tetragonal TaP(103) on cubic VH2(111) / ML-r2SCAN+rVV10 (remark: this method failed a lab check) / work of separation W_sep: 1.99 J/m^2
orthorhombic Cu2GeTe3(010) on cubic SrF2(111) / ML-r2SCAN+rVV10 (remark: this method failed a lab check) / work of separation W_sep: 0.23 J/m^2